A fitted model's guesses for real and hypothetical materials

We ran ML-HSE06 + SOC on the AlSb/InP₀.₁₈₇₅As₀.₈₁₂₅ heterojunction grown on InP(110) (remark: this method failed a lab check) and found that its electron barrier from the first layer into the second is -0.7 eV.